Read every value below as a machine-learned estimate of what the stated method would give, not as a calculation or measurement. Some random noise has been added.

The defect-defect binding energy obtained with ML-predicted HSE06 hybrid DFT for one sodium atom adsorbed on the sheet with the molybdenum adatom as its nearest neighbour in ML WSe2 (remark: all defects neutral) is about 2.13 eV.
Turning to substitutional boron sitting between the Rh2Ge (Co2Si type) film and the Ge(111) surface (remark: an idealized interface), the ML-predicted r2SCAN meta-GGA bulk-to-interface transfer energy (dopant energy at the best interface site minus that in the semiconductor) amounts to -0.3 eV.
If ML-predicted HSE06 hybrid DFT is used for a pair made of substitutional Ta on the Zr site and Sc in an interstitial position in monoclinic HfZrO4 (Pc, an ordered alloy), the resulting E_bind (positive means attraction) for neutral pair from neutral constituents is about 0.4 eV.
This section concerns an interface between YPd3 and Ge(001) containing the chromium interstitial (remark: an idealized interface), whose dopant segregation energy in ML-predicted r2SCAN meta-GGA is -1.37 eV.
For the carbon interstitial at the plane of contact between a-TaYO4 and Si(001) (remark: an idealized interface; a learned potential made the glass), ML-predicted r2SCAN meta-GGA gives the interfacial segregation energy (energy at the preferred interface site, taking the semiconductor interior as zero) as -1.26 eV.
In the ML-predicted HSE06 hybrid DFT description of α-Ge containing a single hafnium interstitial attached to the vacancy-dopant cluster Bi2V (remark: all defects neutral), the binding energy of the added interstitial is 2.1 eV.
Q: What is the ML-predicted HSE06 hybrid DFT complex binding energy for neutral defects (energy cost of separating the pair) for the lithium–carbon complex (Liᵢ–C_Si) in β-Si₃N₄? A: 1.9 eV.
For the Cu(111)/baddeleyite-type HfO2(-111) interface with 4.6 atoms of oxygen per square nanometre (remark: not checked against measurements), the interfacial work of separation at the ML-predicted r2SCAN meta-GGA level of theory is 1.3 J/m^2.
As for the vacancy-centred ZnAs2V cluster in diamond cubic silicon (Fd-3m), the full dissociation energy (cost of separating the cluster into a vacancy and individual dopants, all neutral) with ML-predicted HSE06 hybrid DFT comes out at about 4.8 eV.
Checked the ML-predicted r2SCAN meta-GGA interfacial dopant segregation energy for substitutional magnesium on the Ge site at an interface site in the NbGe2/Ge(110) stack (remark: an idealized interface) and got -1.98 eV.
Checked the ML-predicted HSE06 hybrid DFT total neutral-cluster binding energy for a vacancy whose nearest neighbours include two Sb and two Se in diamond cubic Si (Fd-3m) and got about 8.4 eV.
For Ru(0001) in contact with O-terminated PdCoO2(0001) across an interface containing 0.86 ML of sulfur (remark: not checked against measurements), the ML-predicted r2SCAN meta-GGA relaxed separation energy per unit area is 0.43 J/m^2.
